Every entry in this file is a machine-learned estimate of what the listed functional would return, not a calculated or measured result. Some random noise has been added.

In the ML-r2SCAN description of the Tl(0001)/Ga2O3(100) (β-gallia structure) stack with N at an areal density of 12.8 nm^-2 between the layers (remark: not checked against measurements), the relaxed interfacial work of separation is 0.03 J/m².
Our ML-HSE06 estimate of the pair binding energy (energy of the isolated neutral defects minus that of the neutral pair) for C on the O sublattice and a single Te atom replacing O side by side in MgO is 1.0 eV.
For the Pd_i defect in the first coordination shell of substitutional P on the N site in bulk hexagonal BN, the binding energy (energy released when two neutral defects form a neutral pair) at the ML-HSE06 level of theory is 1.53 eV.
In ML-HSE06, the pairwise binding energy associated with N at a site normally held by Si with Ni on the Si sublattice as its nearest neighbour in SiGe, ordered as zinc blende (the real alloy is random) (remark: all defects neutral) is 1.2 eV.
With the ML-HSE06 functional, the pair binding energy (neutral charge states, negative if unbound) for Au substituting for Ge paired with Pd substituting for Ge at nearest-neighbour distance in SiGe, ordered as zinc blende (the real alloy is random) works out to 0.1 eV.
For the relaxed film-substrate work of separation of Ti-ended TiB2(0001) (aluminium diboride structure) coated with Be(0001), with 1.4e15 F atoms per square centimetre at the boundary (remark: not checked against measurements), ML-r2SCAN yields 0.2 J/m2.
Within the ML-r2SCAN approximation, the interfacial work of separation (both surfaces relaxed, impurity retained by the one that binds it more strongly) for the Cr(110)/α-MoB-type WB(112) junction incorporating B at an areal density of 13.0 nm^-2 (remark: not checked against measurements) takes the value 3.8 J/m2.
System: a substitutional B atom at the interface that Si(001) forms with amorphous La2O3 (remark: an idealized interface; a learned potential made the glass); functional: ML-r2SCAN; segregation energy (negative when the best interface site is more stable than a site inside the semiconductor): about -0.5 eV.
The ML-HSE06 binding energy (neutral pair relative to its separate neutral parts, positive if bound) for a single Mn interstitial and Re on a host lattice site on neighbouring sites in Si (Fd-3m) is 2.26 eV.
For reference, the ML-r2SCAN relaxed work of separation (impurity left on the energetically preferred surface) for Au(111)/AlF3(01-12) (rhombohedral trifluoride structure) with 9.0 atoms of Cl per square nanometre between film and substrate (remark: not checked against measurements) is 0.0 J/m2.
What does ML-HSE06 give for the interstitial binding energy (relative to the existing neutral cluster and a distant neutral interstitial, positive if bound) of the B interstitial held at a vacant site bordered by two Ge in substitutional positions in silicon? 7.10 eV.
What does ML-r2SCAN give for the interface segregation energy of a substitutional Te atom at the buried interface of ScRu (relaxed from COD 1523180)-covered Si(111) (remark: an idealized interface)? about -1.3 eV.
What does ML-HSE06 give for the neutral-pair binding energy of the La-on-Sr substitution in the first coordination shell of substitutional Nb on the Sr site in SrTiO3? 0.1 eV.
For interstitial Al next to Au occupying one Ga site in InGaZnO4, ML-HSE06 gives the binding energy (neutral pair relative to its separate neutral parts, positive if bound) as 4.1 eV.
The separation energy per unit area (after relaxation, impurity kept on the side that minimizes the energy) for the Zn(0001)/V-ended V3Si(111) (A15 structure) boundary decorated with 1/4 ML of N (remark: not checked against measurements), according to ML-r2SCAN, is 1.59 J/m².
